Q: What does ML-HSE give for a Zr vacancy (V_Zr) in ZrAuIn (F-43m) (remark: further charges may be stable)?
A: The (0/1−) defect level above the top of the valence band is 0.32 eV.

Q: What does ML-r2SCAN+U give for La and Mo on each other's sites in La3MoO7 (P212121) (charge: 0)?
A: The antisite pair formation energy (nearby sites) is 2.59 eV.

Q: What does ML-r²SCAN give for a solid solution of boron in rhodium at a temperature of 800 K?
A: The ΔG_seg (bulk → GB) is -1.14 eV.

Task: estimate the ML-r2SCAN+rVV10 result for Rb2PtPo2 (Immm).
Answer: predicted E_g 0.64 eV

Task: estimate the ML-r2SCAN, from the Fermi surface result for La8Al9Co9Ir7 (R-3m).
Answer: ⟨ħω_p⟩ 1.77 eV

Q: What does ML-r2SCAN+rVV10 give for K5ZnSeBr2Cl9 (P-1)?
A: The hole effective mass m_p* is 6.9 m0.

Q: What does ML-r²SCAN give for the interchange of one B atom and one Ga atom in V3GaB8 (P6/mmm) (charge: 0)?
A: The antisite pair formation energy (nearby sites) is 3.15 eV.

Q: What does ML-RPBE give for the (210) surface of Ir3Ni5 (Pm-3n)?
A: The E_ad of O using RPBE is 0.20 eV.

Task: estimate the ML-r²SCAN result for a Zr4FeAl(1 0 0) slab (P4/mcc).
Answer: work function φ 3.71 eV

Task: estimate the ML-r²SCAN result for LiLuO2 (I4_1/amd) (remark: without LO-TO splitting).
Answer: highest-frequency Γ mode without LO–TO splitting 507 cm-1

Q: What does ML-r2SCAN+rVV10 give for Rh at infinite dilution in Sn (Cmce)?
A: The heat of solution with respect to the pure elemental solute is -0.13 eV.

Q: What does an ML model of a dielectric-dependent hybrid + spin-orbit coupling give for the junction between β-(InxGa1−x)2O3 (x = 0.25) and β-Ga2O3, coherently strained to (−201)-oriented β-Al0.5In0.25Ga1.25O3 (remark: this method failed a lab check)?
A: The conduction band offset ΔE_c (positive if lower in the first layer) is 0.11 eV.

Q: What does ML-r2SCAN+rVV10 with HSE06 band edges give for rhombohedral MgPdF6 (0001) on top of orthorhombic Ag2SO4 (011)?
A: The valence band offset ΔE_v (positive if lower in the substrate) is -2.84 eV.

Q: What does ML-r2SCAN+rVV10 give for Ho2SiSb4 (P-4m2)?
A: The formation energy is -0.64 eV per atom.

Q: What does ML-r2SCAN+U give for MgHgCuF6 (P-31c)?
A: The hole effective mass m_p* is 10.7 m0.

Task: estimate the ML-r2SCAN with HSE06 band edges result for a U self-interstitial (U_i) in Ca3UP4 (P2/c) (remark: further charges may be stable).
Answer: (1+/0) defect level above the top of the valence band 1.22 eV

Q: What does ML-r²SCAN give for amorphous iron-cobalt-hafnium (52 at.% Fe, 33 at.% Co and 15 at.% Hf) (remark: a learned potential made the glass)?
A: The mass density is 9.66 g/cm^3.

Q: What does ML-r²SCAN give for Sr2La2Nb3Mo3Ir2 (P-3m1)?
A: The compression modulus is 70 GPa.

Q: What does ML-r2SCAN+rVV10 give for amorphous Si49Ge10Sb5Se36 (remark: a learned potential made the glass)?
A: The mass density is 3.62 g/cm^3.

Task: estimate the ML-r2SCAN+rVV10 result for Si2H2Te (R-3m).
Answer: hole effective mass m_p* 0.49 m0

Task: estimate the ML-r2SCAN+rVV10 result for Ag12S (P4/nmm).
Answer: predicted E_g 0.00 eV

Q: What does ML-r²SCAN give for a Zr3AgC2Bi(1 0 -1) slab (P2/m)?
A: The work function φ is 3.80 eV.

Task: estimate the ML-r²SCAN result for amorphous Fe48B36Ni16 (remark: a learned potential made the glass).
Answer: mass density 7.20 g/cm^3

Q: What does ML-r2SCAN+rVV10 give for the orthorhombic Na2PtO2 (011)/tetragonal AlInP2 (100) [zincblende (110)] interface (remark: this method failed a lab check)?
A: The work of separation is 0.52 J m-2.

Task: estimate the ML-r²SCAN result for CaRu2B2 (I4/mmm).
Answer: shear modulus μ 50 GPa

Task: estimate the ML-r²SCAN result for Ba2Rh6SiAs (R-3m).
Answer: shear modulus μ 36.5 GPa

Task: estimate the ML-r2SCAN+rVV10 result for K4Y3NpSe8 (R-3m).
Answer: average electron effective mass 0.51 m0

Task: estimate the ML-HSE result for TbBiS2Cl2 (P4mm) (remark: 4f levels left out).
Answer: predicted E_g 2.14 eV

Q: What does ML-r²SCAN give for CoRh3Al4 (I4/mmm)?
A: The compression modulus is 201 GPa.

Task: estimate the ML-r2SCAN+rVV10 with HSE06 band edges result for 1L-MoS2 supported on VN (100) (remark: this method failed a lab check).
Answer: Schottky barrier height for electrons 0.22 eV

Task: estimate the ML-r2SCAN+rVV10 result for non-crystalline silver-germanium (7 at.% Ag and 93 at.% Ge) (remark: a learned potential made the glass).
Answer: tensile modulus 75 GPa

Q: What does ML-r2SCAN with hybrid band edges give for amorphous Nd2O3 on 4H-SiC (remark: a learned potential made the glass; this method failed a lab check; 4f levels left out)?
A: The ΔE_c (barrier for electrons) is -0.34 eV.